* GdZnAl$_{4}$Ru$_{2}$ [#166]: ML-r²SCAN DOS at E$_{F}$ 0.399 per eV per atom
* LaYMg$_{2}$Ru$_{4}$ [#225]: ML-r²SCAN Re(ε) at 633 nm -5.4
* Sc$_{6}$Ga$_{2}$ON [#225]: ML-r²SCAN 11 component of the elastic stiffness tensor in Voigt notation 233 GPa
* Th$_{4}$PS$_{3}$ [#221]: ML-r²SCAN total DOS at the Fermi energy 0.62 per eV per atom